Surrogate-model predictions

We ran ML-HSE06 on the Ag_Hf-Al_Hf pair in monoclinic HfO2 (P21/c) and found that its pair binding energy (Ag_Hf(-3) + Al_Hf(-1) → Ag_Hf–Al_Hf(-4)) is -0.08 eV.